Surrogate-model predictions

{"formula": "3C-silicon carbide", "sg": "F-43m", "case": "migration of the W interstitial, q = +6", "xc": "surrogate HSE06", "migration barrier [eV]": 3.81}
{"formula": "zinc-blende boron arsenide", "sg": "F-43m", "case": "migration of the Zr_B–Vac_B pair, q = +2", "xc": "estimated HSE06", "migration barrier [eV]": 4.23}
{"formula": "corundum alumina", "sg": "R-3c", "case": "migration of the Cu_Al–Vac_Al pair, q = -5", "xc": "surrogate r2SCAN", "migration barrier [eV]": 2.26}
{"formula": "fluorite-type calcium fluoride", "sg": "Fm-3m", "case": "migration of the As interstitial, q = +3", "xc": "ML-predicted r2SCAN", "migration barrier [eV]": 1.92}
{"formula": "TaN", "sg": "P-6m2", "case": "Y migration by the vacancy mechanism, WC-type, on Ta's site, paired with a vacancy of Ta", "xc": "surrogate r2SCAN", "migration barrier [eV]": 3.9}
{"formula": "zinc-blende aluminum arsenide", "sg": "F-43m", "case": "migration of the Co interstitial, q = 0", "xc": "ML-r2SCAN", "migration barrier [eV]": 0.42}
{"formula": "zinc-blende ZnSe", "sg": "F-43m", "case": "migration of the Al interstitial, q = -1", "xc": "ML-HSE06", "migration barrier [eV]": 0.96}
{"formula": "Si", "sg": "Fd-3m", "case": "N migration by the interstitial mechanism, diamond-cubic, charge 0", "xc": "ML-estimated HSE06", "migration barrier [eV]": 1.12}
{"formula": "garnet YAG", "sg": "Ia-3d", "case": "migration of the Sc interstitial, q = +3", "xc": "estimated HSE06", "migration barrier [eV]": 1.09}
{"formula": "Ge", "sg": "Fd-3m", "case": "Cl migration by the interstitial mechanism, diamond-cubic, charge -1", "xc": "estimated r2SCAN", "migration barrier [eV]": 1.15}
{"formula": "zinc-blende gallium phosphide", "sg": "F-43m", "case": "migration of the Ru interstitial, q = 0", "xc": "surrogate HSE06", "migration barrier [eV]": 0.97}
{"formula": "bixbyite scandium oxide", "sg": "Ia-3", "case": "migration of the W interstitial, q = +6", "xc": "ML-r2SCAN", "migration barrier [eV]": 2.4}
{"formula": "orthorhombic disilicon dinitride oxide", "sg": "Cmc2_1", "case": "migration of the Ga interstitial, q = +3", "xc": "ML-HSE06", "migration barrier [eV]": 0.78}
{"formula": "cuprite cuprous oxide", "sg": "Pn-3m", "case": "migration of the Re interstitial, q = +1", "xc": "estimated r2SCAN", "migration barrier [eV]": 1.4}
{"formula": "β-gallium oxide", "sg": "C2/m", "case": "migration of the B interstitial, q = +1", "xc": "estimated r2SCAN", "migration barrier [eV]": 1.22}
{"formula": "bulk 2H-tungsten disulfide", "sg": "P6_3/mmc", "case": "migration of the Hf interstitial, q = +4", "xc": "estimated HSE06", "migration barrier [eV]": 1.57}
{"formula": "hexagonal lanthanum oxide", "sg": "P-3m1", "case": "migration of the Re_La–Vac_La pair, q = +1", "xc": "ML-estimated r2SCAN", "migration barrier [eV]": 2.59}
{"formula": "HfSiO4", "sg": "I41/amd", "case": "Br migration by the vacancy mechanism, zircon-type, on O's site, paired with a vacancy of O, charge +3", "xc": "estimated HSE06", "migration barrier [eV]": 3.19}
{"formula": "HfO2", "sg": "Pca21", "case": "N migration by the vacancy mechanism, polar orthorhombic, on O's site, paired with a vacancy of O, charge +1", "xc": "ML-r2SCAN", "migration barrier [eV]": 1.27}
{"formula": "C54 titanium disilicide", "sg": "Fddd", "case": "migration of the Al_Si–Vac_Si pair", "xc": "ML-estimated r2SCAN", "migration barrier [eV]": 1.24}